# Machine-learning estimates (not calculations)

Formula, Method, Remark, Shift in threshold voltage [V]
a-SiO₂/a-HfO₂ heterostructure with a ternary oxide interlayer of 50 cation% Ga and 50 cation% Y, ML-DFT-r2SCAN, a learned potential made the glass; this method failed a lab check; the HfO2 is largely crystalline, -0.173
a-SiO₂/a-HfO₂ heterostructure with a ternary oxide interlayer of 75 cation% Y and 25 cation% Sc, ML-DFT-r2SCAN, a learned potential made the glass; this method failed a lab check; the HfO2 is largely crystalline, -0.332
amorphous SiO2/HfO2 with an oxide layer of 50% Sm and 50% Sr, ML-DFT-r2SCAN, a learned potential made the glass; this method failed a lab check; the HfO2 is largely crystalline, -0.892
a-SiO₂/a-HfO₂ heterostructure with a ternary oxide interlayer of 50 cation% Dy and 50 cation% Po, ML-DFT-r2SCAN, a learned potential made the glass; this method failed a lab check; the HfO2 is largely crystalline, -0.721
"amorphous SiO₂/HfO₂ with a mixed-oxide dipole layer (50% Be, 50% Tm, 3.6×10¹⁴ cations/cm²)", ML-DFT-r2SCAN, a learned potential made the glass; this method failed a lab check; the HfO2 is largely crystalline, -0.133
amorphous SiO2/HfO2 with an oxide layer of 50% W and 50% Sc, ML-DFT-r2SCAN, a learned potential made the glass; this method failed a lab check; the HfO2 is largely crystalline, -0.132
a-SiO₂/a-HfO₂ heterostructure with a ternary oxide interlayer of 75 cation% Sn and 25 cation% Tc, ML-DFT-r2SCAN, a learned potential made the glass; this method failed a lab check; the HfO2 is largely crystalline, -0.068
a-SiO₂/a-HfO₂ heterostructure with a ternary oxide interlayer of 75 cation% In and 25 cation% Nd, ML-DFT-r2SCAN, a learned potential made the glass; this method failed a lab check; the HfO2 is largely crystalline, -0.275
a-SiO₂/a-HfO₂ heterostructure with a ternary oxide interlayer of 75 cation% Nb and 25 cation% Eu, ML-DFT-r2SCAN, a learned potential made the glass; this method failed a lab check; the HfO2 is largely crystalline, -0.209
a-SiO₂/a-HfO₂ heterostructure with a ternary oxide interlayer of 75 cation% Ge and 25 cation% V, ML-DFT-r2SCAN, a learned potential made the glass; this method failed a lab check; the HfO2 is largely crystalline, -0.131
a-SiO₂/a-HfO₂ heterostructure with a ternary oxide interlayer of 50 cation% Pr and 50 cation% Ta, ML-DFT-r2SCAN, a learned potential made the glass; this method failed a lab check; the HfO2 is largely crystalline, -0.326
a-SiO₂/a-HfO₂ heterostructure with a ternary oxide interlayer of 50 cation% Gd and 50 cation% W, ML-DFT-r2SCAN, a learned potential made the glass; this method failed a lab check; the HfO2 is largely crystalline, -0.251
amorphous SiO2/HfO2 with an oxide layer of 75% Ce and 25% Sn, ML-DFT-r2SCAN, a learned potential made the glass; this method failed a lab check; the HfO2 is largely crystalline, -0.416
a-SiO₂/a-HfO₂ heterostructure with a ternary oxide interlayer of 50 cation% Ca and 50 cation% Mo, ML-DFT-r2SCAN, a learned potential made the glass; this method failed a lab check; the HfO2 is largely crystalline, -0.518
amorphous SiO₂/HfO₂ with a dipole layer of Ti oxide, ML-DFT-r2SCAN, a learned potential made the glass; this method failed a lab check; the HfO2 is largely crystalline, -0.090
amorphous SiO₂/HfO₂ with a dipole layer of W oxide (10.9×10¹⁴ cations/cm²), ML-DFT-r2SCAN, a learned potential made the glass; this method failed a lab check; the HfO2 is largely crystalline, -0.222